{"compound": "orthorhombic Sn3GaIn2", "space_group": "#65", "method": "ML-r²SCAN", "interband imaginary permittivity ε″ at 1 eV": 57}
{"compound": "Ni4Ru7Ge6", "space_group": "Im-3m", "method": "ML-r²SCAN", "interband imaginary permittivity ε″ at 1 eV": 47.0}
{"compound": "orthorhombic Zn2Ni2Y3Si4", "space_group": "#71", "method": "ML-r²SCAN", "interband imaginary permittivity ε″ at 1 eV": 22.5}
{"compound": "tetragonal Ru2CaGeP", "space_group": "#107", "method": "ML-r²SCAN", "interband imaginary permittivity ε″ at 1 eV": 14.4}
{"compound": "tetragonal Sr2Cu3HY4", "space_group": "#115", "method": "ML-r²SCAN", "interband imaginary permittivity ε″ at 1 eV": 28.7}
{"compound": "Pt9Zn2Ge", "space_group": "P4/mmm", "method": "ML-r²SCAN", "interband imaginary permittivity ε″ at 1 eV": 31.5}
{"compound": "orthorhombic RhCa4O2", "space_group": "#63", "method": "ML-r2SCAN+rVV10", "interband imaginary permittivity ε″ at 1 eV": 7.6}
{"compound": "monoclinic Al4Ga5Zn", "space_group": "#12", "method": "ML-r²SCAN", "interband imaginary permittivity ε″ at 1 eV": 79}
{"compound": "TaCo12Ge3", "space_group": "P63/mmc", "method": "ML-r²SCAN", "interband imaginary permittivity ε″ at 1 eV": 46.0}
{"compound": "CaGeIn", "space_group": "Pnma", "method": "ML-r²SCAN", "interband imaginary permittivity ε″ at 1 eV": 26.0}
{"compound": "cubic Cu3Ti3S", "space_group": "#227", "method": "ML-r²SCAN", "interband imaginary permittivity ε″ at 1 eV": 41.2}
{"compound": "hexagonal Y6Ni2Sb3As3Pt4", "space_group": "#189", "method": "ML-r²SCAN", "interband imaginary permittivity ε″ at 1 eV": 19.8}
{"compound": "Sr2MgPt3Sb4", "space_group": "P-4m2", "method": "ML-r²SCAN", "interband imaginary permittivity ε″ at 1 eV": 22.7}
{"compound": "Hf3ZrScNi4Ru3Pt4", "space_group": "P4mm", "method": "ML-r²SCAN", "interband imaginary permittivity ε″ at 1 eV": 33.5}
{"compound": "monoclinic RhPd2Mg3La2", "space_group": "#8", "method": "ML-r²SCAN", "interband imaginary permittivity ε″ at 1 eV": 32.8}
{"compound": "cubic CuIr2Pd", "space_group": "#216", "method": "ML-r²SCAN", "interband imaginary permittivity ε″ at 1 eV": 80}
{"compound": "orthorhombic Sc4N", "space_group": "#65", "method": "ML-r²SCAN", "interband imaginary permittivity ε″ at 1 eV": 22.2}
{"compound": "hexagonal MgCuDy", "space_group": "#189", "method": "ML-r²SCAN", "interband imaginary permittivity ε″ at 1 eV": 31.7}
{"compound": "Ca3Pd2In3Co", "space_group": "P-62m", "method": "ML-r²SCAN", "interband imaginary permittivity ε″ at 1 eV": 38.2}
{"compound": "monoclinic BiZnIrCa", "space_group": "#12", "method": "ML-r²SCAN", "interband imaginary permittivity ε″ at 1 eV": 24.7}
{"compound": "monoclinic Rh2Mo3Tc2Nb3", "space_group": "#12", "method": "ML-r2SCAN+rVV10", "interband imaginary permittivity ε″ at 1 eV": 61}
{"compound": "tetragonal Au5CoY4", "space_group": "#123", "method": "ML-r²SCAN", "interband imaginary permittivity ε″ at 1 eV": 28.7}
{"compound": "orthorhombic Ta3GeMg", "space_group": "#63", "method": "ML-r²SCAN", "interband imaginary permittivity ε″ at 1 eV": 34.9}
{"compound": "monoclinic Rh2Mg2Ge3", "space_group": "#12", "method": "ML-r²SCAN", "interband imaginary permittivity ε″ at 1 eV": 22.9}